Approximate values: calculated results with some random noise added.

If approximate HSE is used for interstitial H next to a native O interstitial in monoclinic HfO2 (P2_1/c), the resulting (-/3-) transition level below the conduction band is 0.91 eV.
The approximate HSE prediction for the (0/-) acceptor level below the conduction band of substitutional C on the O site next to interstitial H in sapphire (Al2O3) is about 4.2 eV.
Method: approximate HSE; property: (-/2-) double acceptor level below the conduction band; structure: substitutional Cl on the O site next to substitutional Zn on the Cu site in Cu2O (Pn-3m) (remark: the host may rearrange around Cl_O–Zn_Cu(-1); the host may rearrange around Cl_O–Zn_Cu(-2)); value: -0.1 eV.
Next is substitutional Lu on the Hf site next to substitutional W on the Hf site in monoclinic HfO2 (P2_1/c), where approximate HSE puts the donor ionization energy (+/0) at about 2.09 eV.
Next is Sc on Hf's site next to Ti on Hf's site in monoclinic HfO2 (P21/c) (remark: the host may rearrange around Sc_Hf–Ti_Hf(+1)), where approximate HSE puts the donor ionization energy (+/0) at about 5.64 eV.
The (0/-) acceptor level below the conduction band obtained with approximate HSE for substitutional N on the P site next to substitutional O on the P site in InP is -0.3 eV.
Modelling F on O's site next to interstitial H in α-quartz SiO2 (P3221) with approximate HSE, one finds that the (2+/0) transition level below the conduction band is 5.3 eV.
The approximate HSE number for the donor ionization energy (+/0) of substitutional C on the Ga site next to interstitial F in GaN (remark: C_Ga–F_i can rearrange into a lower defect) is about 3.1 eV.
Here the (2-/3-) triple acceptor level below the conduction band for substitutional Ge on the La site next to interstitial H in hexagonal La2O3 (remark: the host may rearrange around Ge_La–H_i(-2); some electrons of Ge_La–H_i(-3) may be the host's own; the host may rearrange around Ge_La–H_i(-3)) is given by approximate HSE as about -0.27 eV.
In the approximate HSE description of a Si-on-N antisite next to a vacant N site in beta-Si3N4, the (2+/+) double donor level below the conduction band is about 4.03 eV.
This section concerns interstitial H next to interstitial H in rhombohedral LaAlO3 (R-3c) (remark: at or just beyond a band edge in HSE06), whose (0/2-) transition level below the conduction band in approximate PBE0 is 0.8 eV.
Evaluating the (2+/+) double donor level below the conduction band for Cl on C's site next to interstitial F in 4H-SiC (P63mc) with approximate HSE gives 0.7 eV.
When substitutional Ti on the Zr site next to substitutional Y on the Zr site in monoclinic ZrO2 (remark: the host may rearrange around Ti_Zr–Y_Zr(+1)) is treated with approximate HSE, the donor ionization energy (+/0) is about 4.4 eV.
For C on O's site next to interstitial H in monoclinic HfO2 (P21/c) (remark: C_O–H_i(+7) may not be converged; C_O–H_i(+5) may not be converged), approximate HSE gives the (7+/5+) transition level below the conduction band as 4.47 eV.
We consider substitutional Mg on the B site next to a vacant B site in h-BN (P6_3/mmc) (remark: Mg_B–v_B(-1) has rearranged away from the named sites; Mg_B–v_B(-2) may not be converged; Mg_B–v_B can rearrange into a lower defect), for which the approximate HSE (-/2-) double acceptor level below the conduction band is about 2.9 eV.
As for Ti on Al's site next to Zr on Al's site in wurtzite AlN (P63mc), the donor ionization energy (+/0) with approximate HSE comes out at about 2.00 eV.
When substitutional C on the O site next to substitutional Ge on the Al site in α-Al2O3 (R-3c) is treated with approximate HSE, the donor ionization energy (+/0) is about 5.5 eV.
